Output of a DFT surrogate for materials that may not exist (not first-principles results)

Q: What does ML-r2SCAN+SOC give for tetragonal Sr3LaSbTe3 (space group P4/mmm, tetragonal)?
A: The bandgap (r2SCAN, SOC included) is 0.36 eV.

Task: estimate the ML-DFT (r2SCAN) result for hexagonal BaScAg4 intermetallic (space group P6/mmm, hexagonal).
Answer: plasmonic FOM (−Re ε/Im ε) at 633 nm 0.44

Task: estimate the ML-DFT (r2SCAN) result for orthorhombic TiTa2NbB4 (titanium tantalum niobium boride) (space group Pmm2, orthorhombic).
Answer: elastic stiffness constant C44 228.6 GPa

Q: What does ML-r2SCAN+SOC give for monoclinic AgCu(NH3)4(SCN)3 (space group C2/m, monoclinic)?
A: The bandgap (r2SCAN, SOC included) is 1.53 eV.

Task: estimate the ML-DFT (r2SCAN) result for grossite (CA2).
Answer: bandgap pressure coefficient αP 46 meV/GPa

Task: estimate the ML-DFT (r2SCAN) result for rhombohedral Ca2Pd3P (calcium palladium phosphide) (space group R-3m, rhombohedral).
Answer: max. plasma freq. 5.96 eV

Task: estimate the ML-hybrid DFT (HSE06) result for rhombohedral KIO3 (potassium iodate) (space group R3, rhombohedral).
Answer: electronic contribution to the polarizability 9.0 Å³ per formula unit

Task: estimate the ML-hybrid DFT (HSE06) result for rhombohedral CaMg2H6 (calcium magnesium hydride) (space group R3, rhombohedral).
Answer: predicted lowest direct bandgap 4.66 eV

Task: estimate the ML-DFT (r2SCAN) result for trigonal Cu24Sn3Mo4MnSe32 (space group P3m1, trigonal).
Answer: cohesive energy 3.63 eV/atom

Q: What does ML-r2SCAN+U give for Cu2V3W(PO4)6 (space group P1)?
A: The vibrational contribution to the free energy at 100 K is 88.1 meV/atom.

Q: What does ML-hybrid DFT (HSE06) give for orthorhombic Ga3Bi2AuO8 (gallium bismuth gold oxide) (space group Fmm2, orthorhombic)?
A: The electronic contribution to the polarizability is 26.4 Å³ per formula unit.

Task: estimate the ML-r2SCAN+rVV10 result for rhombohedral KNaCl2 (potassium sodium chloride) (space group R-3m, rhombohedral).
Answer: vl 4.43 km/s

Task: estimate the ML-r2SCAN+U result for rhombohedral K2Mg3(HPO3)4 (space group R-3m, rhombohedral) (temperature: 300 K).
Answer: percent of lattice heat conduction due to interband phonon tunneling 11.8

Task: estimate the ML-r2SCAN+rVV10 result for RbAuBr2Cl (space group C2/m).
Answer: electron DOS effective mass 1.00 mₑ

Q: What does ML-r2SCAN+U give for trigonal CaFeMo2O8 (calcium iron molybdenum oxide) (space group P-3m1, trigonal)?
A: The in-plane (ab) hole effective mass is 9.8 mₑ.

Task: estimate the ML-DFT (r2SCAN) result for hexagonal TiNb3O6 (titanium niobium oxide) (space group P6322, hexagonal).
Answer: predicted hydrostatic deformation potential of the lowest direct gap (dE/d ln V) -0.25 eV

Task: estimate the ML-r2SCAN+rVV10 and r2SCAN result for Ba2GeS2Se2 (space group P21/m).
Answer: highest infrared intensity among the vibrational modes 291 km/mol

Q: What does ML-DFT (r2SCAN) give for rhombohedral YReFe2B2 (yttrium rhenium iron boride) (space group R-3m, rhombohedral)?
A: The Curie-Weiss temperature θCW is 483 K.

Q: What does ML-r2SCAN+rVV10 give for monoclinic Ba2CaGa2P4 (barium calcium gallium phosphide) (space group C2/m, monoclinic)?
A: The predicted lowest direct bandgap is 0.50 eV.

Task: estimate the ML-DFT (r2SCAN) result for cubic GaGe4S8 (space group F-43m, cubic).
Answer: magnetic moment per atom 0.000 μB per atom

Task: estimate the ML-r2SCAN+rVV10 and r2SCAN result for monoclinic Ba2MgTeSe5 (space group P21, monoclinic).
Answer: magnitude of dh 4.51 pC/N

Q: What does ML-DFT (r2SCAN) give for orthorhombic LaPtSn2Al intermetallic (space group Imm2, orthorhombic)?
A: The solar absorptance αs (opaque) is 42.2 %.

Task: estimate the ML-DFT (r2SCAN) result for monoclinic MgNi2(VO4)2 (space group P21/c, monoclinic).
Answer: mean polar LO phonon energy 71.3 meV

Task: estimate the ML-r2SCAN+SOC result for C6H12CaN12S2 (space group P-1).
Answer: bandgap (r2SCAN, SOC included) 3.68 eV